Estimated by a model fitted to DFT

## wurtzite zinc oxide [No. 186], Se_O–Ca_Zn
estimated HSE06 hybrid DFT results
Eb for EF at midgap (positive if bound): -0.27 eV

## zinc-blende InP [F-43m], Li on In's site next to Sn on In's site
surrogate HSE06 hybrid DFT results
Eb for EF at the VBM (positive if bound): 0.25 eV

## wurtzite gallium nitride, defect pair of vanadium in an interstitial position and a zirconium dopant on a gallium site
ML-estimated HSE06 hybrid DFT results
remark: shallow levels aren't counted
(4+/3+) CTL below the CBM: 2.46 eV

## bulk 2H-tungsten disulfide, diffusion of interstitial phosphorus, charge state +1
ML-estimated HSE06 hybrid DFT results
migration barrier: 0.97 eV

## 4H-silicon carbide, As_C–As_C
ML-estimated HSE06 hybrid DFT results
Eb for As_C[+] + As_C[+] ⇌ (As_C–As_C)[2+] (positive if bound): -0.53 eV

## α-quartz silica, Li_i–C_O
estimated HSE06 hybrid DFT results
Eb for C_O[2+] + Li_i[+] ⇌ (C_O–Li_i)[3+] (positive if bound): -1.64 eV

## 2H-MoS2 [P63/mmc], Se on S's site next to interstitial Li
ML-estimated HSE06 hybrid DFT results
Eb for neutral pair from neutral constituents (positive if bound): -0.08 eV

## m-hafnium oxide, N_i–K_i
surrogate HSE06 hybrid DFT results
Eb for EF at the CBM (positive if bound): 0.91 eV

## wurtzite aluminum nitride, C_i–Ca_Al
ML-predicted HSE06 hybrid DFT results
remark: shallow levels aren't counted
(-/2-) CTL above the VBM: 4.19 eV

## sphalerite-type cadmium telluride, S_Te–Mg_Cd
ML-predicted HSE06 hybrid DFT results
Eb for EF at midgap (positive if bound): 0.21 eV

## bixbyite indium oxide [No. 206], S_O–La_In
estimated HSE06 hybrid DFT results
Eb for La_In[0] + S_O[4+] ⇌ (La_In–S_O)[4+] (positive if bound): 0.35 eV

## alpha-alumina [No. 167], H_i–Si_O
ML-estimated HSE06 hybrid DFT results
remark: shallow levels aren't counted
(7+/5+) CTL above the VBM: 0.96 eV

## β-silicon nitride, S_N–La_Si
ML-HSE06 hybrid DFT results
remark: shallow levels aren't counted
(0/2-) CTL below the CBM: 0.78 eV

## diamond-cubic germanium [No. 227], Sb_Ge–B_Ge
estimated HSE06 hybrid DFT results
Eb for EF at the VBM (positive if bound): 0.34 eV

## rutile TiO2 [P42/mnm], Re on Ti's site next to W on Ti's site
ML-predicted HSE06 hybrid DFT results
Eb for Re_Ti[-] + W_Ti[0] ⇌ (Re_Ti–W_Ti)[-] (positive if bound): 0.33 eV

## zinc-blende ZnSe [F-43m], N on Se's site next to Ti on Zn's site
ML-HSE06 hybrid DFT results
remark: shallow levels aren't counted
(+/0) CTL above the VBM: 1.42 eV

## zinc blende gallium arsenide [No. 216], Mn_Ga–Mg_Ga
estimated HSE06 hybrid DFT results
Eb for neutral pair from neutral constituents (positive if bound): 0.43 eV

## bixbyite scandium oxide, diffusion of interstitial fluorine, charge state -1
ML-predicted r2SCAN meta-GGA results
migration barrier: 1.72 eV

## zinc blende gallium antimonide, diffusion of interstitial copper, charge state 0
surrogate r2SCAN meta-GGA results
migration barrier: 0.25 eV

## diamond cubic silicon [No. 227], Pd_Si–Ge_Si
surrogate HSE06 hybrid DFT results
remark: shallow levels aren't counted
(+/0) CTL above the VBM: 0.32 eV

## beta-gallium oxide, Sr_Ga–N_O
surrogate HSE06 hybrid DFT results
remark: shallow levels aren't counted
(-/2-) CTL above the VBM: 3.07 eV

## hexagonal lanthanum oxide [No. 164], Se_O–Lu_La
ML-estimated HSE06 hybrid DFT results
Eb for neutral pair from neutral constituents (positive if bound): 0.42 eV

## zinc-blende SiGe [F-43m], interstitial F next to interstitial N, an ordered alloy
estimated HSE06 hybrid DFT results
remark: shallow levels aren't counted
(0/2-) CTL below the CBM: 0.12 eV

## zirconium silicate [No. 141], La_Zr–Be_Si
ML-estimated HSE06 hybrid DFT results
remark: shallow levels aren't counted
(0/-) CTL above the VBM: 1.09 eV

## carbon [No. 227], Nb_C–As_C
ML-HSE06 hybrid DFT results
remark: shallow levels aren't counted
(0/-) CTL above the VBM: 4.65 eV

## monoclinic ZrO2 [P21/c], Sc on Zr's site next to Se on O's site
ML-predicted HSE06 hybrid DFT results
Eb for Sc_Zr[-] + Se_O[2+] ⇌ (Sc_Zr–Se_O)[+] (positive if bound): 0.89 eV

## IGZO [No. 10], Zr_Zn–Te_O, ordered alloy
ML-predicted HSE06 hybrid DFT results
remark: shallow levels aren't counted
(4+/2+) CTL above the VBM: 0.62 eV

## HfZrO4 [Pc], As on Hf's site next to As on Zr's site, an ordered alloy
ML-estimated HSE06 hybrid DFT results
remark: shallow levels aren't counted
(2+/0) CTL below the CBM: 2.32 eV

## rutile GeO2 [P42/mnm], Br on O's site next to interstitial H
estimated HSE06 hybrid DFT results
remark: shallow levels aren't counted
(2+/0) CTL above the VBM: 3.71 eV

## fluorite calcium fluoride, Ni_i–Zn_Ca
ML-HSE06 hybrid DFT results
remark: shallow levels aren't counted
(+/0) CTL below the CBM: 4.42 eV

## h-boron nitride, La_B–B_N
ML-estimated HSE06 hybrid DFT results
Eb for B_N[-] + La_B[0] ⇌ (B_N–La_B)[-] (positive if bound): 1.33 eV